SrCe(BO3)2 (Pmc21); ML-HSE06 (remark: without LO-TO splitting); highest-frequency Γ mode without LO–TO splitting: 1395 cm^-1
Ta2ZnGeSe4 (Pc); ML-r2SCAN (remark: without LO-TO splitting); highest-frequency Γ mode without LO–TO splitting: 280 cm^-1